Surrogate-model predictions

crystal	method	remark	work of separation [J/m2]
P63/mmc Ru(0001) on Cmc21 BaZnF4(110)	surrogate r2SCAN+rVV10	this method failed a lab check: work of separation	0.71